Surrogate-model predictions

- monoclinic HfO₂ [No. 14], I incorporated on the O sublattice adjacent to the Li interstitial: surrogate HSE06 (remark: shallow levels aren't counted) transition level above valence band (+6/+4) 0.25 eV
- fluorite-type CoSi₂, v_{Si}-mediated Lu_{Si} diffusion: ML-estimated r²SCAN migration barrier 2.26 eV
- GaN, Cd incorporated on the Ga sublattice adjacent to La incorporated on the Ga sublattice: ML-estimated HSE06 binding energy (positive if they attract) (Cd_Ga(0) + La_Ga(+1) → Cd_Ga–La_Ga(+1)) 0.25 eV
- ZnO, missing O atom adjacent to the Ni interstitial: ML-HSE06 (remark: shallow levels aren't counted) transition level above valence band (+4/+3) 0.1 eV
- α-quartz GeO₂, interstitial Te diffusion, 2+ charge state: ML-estimated HSE06 migration barrier 0.91 eV
- β-Si₃N₄, Ga incorporated on the Si sublattice adjacent to In incorporated on the Si sublattice: ML-HSE06 (remark: shallow levels aren't counted) transition level above valence band (0/-1) 0.62 eV
- anatase TiO₂, Sc incorporated on the Ti sublattice adjacent to Y incorporated on the Ti sublattice: estimated HSE06 binding energy (positive if they attract) (Sc_Ti(0) + Y_Ti(+1) → Sc_Ti–Y_Ti(+1)) 0.41 eV
- monoclinic ZrO2 [P21/c], Ta on Zr's site next to W on Zr's site: ML-predicted HSE06 binding energy (positive if they attract) (Fermi level at mid-gap) -0.18 eV
- beta-Ga2O3 [C2/m], Al on Ga's site next to Cd on Ga's site: estimated HSE06 (remark: shallow levels aren't counted) transition level above valence band (+1/0) 0.58 eV
- Si, substitutional Ag atom adjacent to a substitutional In atom: ML-predicted HSE06 binding energy (positive if they attract) (Ag_Si(+1) + In_Si(0) → Ag_Si–In_Si(+1)) 1.41 eV
- corundum (Al₂O₃), Cd incorporated on the Al sublattice adjacent to Fe incorporated on the Al sublattice: ML-HSE06 binding energy (positive if they attract) (Fermi level at the conduction band's bottom) -0.67 eV
- MgO, As incorporated on the Mg sublattice adjacent to N incorporated on the O sublattice: ML-estimated HSE06 (remark: shallow levels aren't counted) transition level below conduction band (0/-2) 0.93 eV